Wherever a method is named below, the value is a machine-learned estimate of what it would give, not a calculation or measurement. Some random noise has been added.

Entry for interstitial Hf adjacent to a Si substitutional on N in aluminium nitride: ML-predicted hybrid DFT (HSE06) E_bind (neutral defects, energy released on pairing) = 5.0 eV.
What does ML-predicted hybrid DFT (HSE06) give for the binding energy (positive if they attract) (between neutral defects) of the C–Cu complex (C(O)–Cu(i)) in sinoite (Si2N2O)? 4.61 eV.
Note on the Sb-Sb pair (SbMo–SbS) in molybdenite (MoS₂) (P6₃/mmc, #194): pairing energy (isolated defects minus complex) for neutral pair from neutral constituents with ML-predicted hybrid DFT (HSE06) is 0.5 eV.
The ML-predicted hybrid DFT (HSE06) prediction for the binding energy of the complex (neutral pair from neutral constituents, energy cost of separating the pair) of the B_Ge-S_i complex in rutile germanium dioxide (P42/mnm) is 4.00 eV.
At the ML-predicted hybrid DFT (HSE06) level, the binding energy Eb (positive = bound) for neutral defects for Ag on C's site next to Li on C's site in C (Fd-3m) is 7.05 eV.
Next is the selenium–nickel complex (Se_O–Ni_Y) in cubic yttrium oxide (Ia-3, #206), where ML-predicted hybrid DFT (HSE06) puts the pairing energy (positive if bound) for neutral defects at 2.0 eV.
Method: ML-predicted hybrid DFT (HSE06); property: neutral binding energy (referenced to the two isolated neutral defects, positive if pairing is favoured); structure: a defect pair in 1L tungsten disulfide with one antimony atom in place of a host S atom next to an added sulfur atom on top of the layer; value: about 0.4 eV.
The ML-predicted hybrid DFT (HSE06) prediction for the complex binding energy (positive means attraction) for neutral defects of the complex formed by Pd on the Si site and Ga on the N site in sinoite (disilicon dinitride oxide) is 6.69 eV.
